Estimated by a model fitted to DFT

1. F-43m GaP(110) on Pm-3m RbHgF3(110): surrogate r2SCAN+rVV10 W_sep 1.65 J/m^2
2. Fm-3m HfB12(111) on Fm-3m CsH(100): surrogate r2SCAN+rVV10 (remark: this method failed a lab check: work of separation) W_sep 0.57 J/m^2
3. film of Ga(111) (Cmce) on NdS2(100) (P21/c): surrogate r2SCAN+rVV10 (remark: this method failed a lab check: work of separation) W_sep 0.94 J/m^2
4. film of ZrGe2(010) (Cmcm) on Pd2B(110) (Pnnm): surrogate r2SCAN+rVV10 W_sep 2.43 J/m^2
5. film of HoTl(110) (Pm-3m) on GeSb2Te4(0001) (R-3m): surrogate r2SCAN+rVV10 (remark: this method failed a lab check: work of separation) W_sep 1.18 J/m^2
6. film of Hf(0001) (P63/mmc) on Cr2AlC(0001) (P63/mmc): surrogate r2SCAN+rVV10 W_sep 4.89 J/m^2
7. film of Ni3P(101) (I-4) on Ni3B(001) (Pnma): surrogate r2SCAN+rVV10 W_sep 4.11 J/m^2
8. film of W2B(101) (I4/mcm) on LaMg3(110) (Fm-3m): surrogate r2SCAN+rVV10 W_sep 3.03 J/m^2
9. F-43m NiMnSb(111) on Pnma Co2Si(101): surrogate r2SCAN+rVV10 W_sep 4.12 J/m^2
10. film of ZnPtF6(12-32) (R-3) on InGaSb2(001) (P-4m2) [zincblende (100)]: surrogate r2SCAN+rVV10 W_sep 0.98 J/m^2
11. film of ZrW2(100) (Fd-3m) on CaWO4(001) (I41/a): surrogate r2SCAN+rVV10 (remark: this method failed a lab check: work of separation) W_sep 2 J/m^2
12. film of Cu2CdSnS4(001) (I-42m) on CaTiO3(010) (Pnma): surrogate r2SCAN+rVV10 W_sep 0.85 J/m^2
13. Pm-3m MgPd(110) on P4/mmm NbRu(101): surrogate r2SCAN+rVV10 W_sep 3.61 J/m^2
14. F-43m ZnSe(111)B on P-3m1 La2O3(0001): surrogate r2SCAN+rVV10 W_sep 0.61 J/m^2
15. film of RuGa2(001) (Fddd) on LaCuOSe(101) (P4/nmm): surrogate r2SCAN+rVV10 W_sep 1.39 J/m^2
16. Sc(0001) on Li3PO4(010) (lithiophosphate structure): surrogate r2SCAN+rVV10 (remark: this method failed a lab check: a work of adhesion's change between two substrates) W_sep 0.9 J/m^2
17. film of Zr2Ni(101) (I4/mcm) on W(100) (Im-3m): surrogate r2SCAN+rVV10 W_sep 5.23 J/m^2
18. film of WB(001) (I41/amd) on Ag3Sn(021) (Pmmn): surrogate r2SCAN+rVV10 W_sep 2.04 J/m^2
19. P63/mmc WSe2(0001) on P63/mmc K3As(10-11): surrogate r2SCAN+rVV10 W_sep 0.4 J/m^2
20. film of BaO(100) (Fm-3m) on CaZn2As2(10-11) (P-3m1): surrogate r2SCAN+rVV10 W_sep 0.95 J/m^2
21. Im-3m Mo(111) on P6322 BaAl2O4(0001): surrogate r2SCAN+rVV10 (remark: this method failed a lab check: work of separation) W_sep 1.68 J/m^2
22. WB(112)–K(110) interface: surrogate r2SCAN+rVV10 (remark: this method has passed no lab check, and failed one on pairs that react) W_sep 1.22 J/m^2
23. film of VIr3(111) (Pm-3m) on Sr2NBr(0001) (R-3m): surrogate r2SCAN+rVV10 (remark: this method failed a lab check: work of separation) W_sep 0.4 J/m^2
24. film of Ru(0001) (P63/mmc) on Y2C(0001) (R-3m): surrogate r2SCAN+rVV10 W_sep 3.66 J/m^2
25. film of Si3N4(10-10) (P31c) on CoF2(100) (P42/mnm): surrogate r2SCAN+rVV10 W_sep 3.35 J/m^2
26. film of BiVO4(010) (C2/c) on C(110) (Fd-3m): surrogate r2SCAN+rVV10 W_sep 2 J/m^2
27. R-3m HgIn(01-12) on P-6m2 WC(10-10): surrogate r2SCAN+rVV10 W_sep 1.69 J/m^2
28. film of GeO2(10-11) (P3121) on Cs2ZrCl6(100) (Fm-3m): surrogate r2SCAN+rVV10 W_sep 0.29 J/m^2
29. film of LaMg3(100) (Fm-3m) on ZnO(10-10) (P63mc): surrogate r2SCAN+rVV10 (remark: this method failed a lab check: work of separation) W_sep 2.2 J/m^2
30. B-terminated AlB2(0001)–Ba(110) interface: surrogate r2SCAN+rVV10 (remark: this method has passed no lab check, and failed one on pairs that react) W_sep 2.51 J/m^2
31. P3121 Te(10-10) on I41/a NbO2(100): surrogate r2SCAN+rVV10 W_sep 0.47 J/m^2
32. film of Nb2C(100) (Pnma) on CsCuO(010) (Cmcm): surrogate r2SCAN+rVV10 (remark: this method failed a lab check: work of separation) W_sep 1.48 J/m^2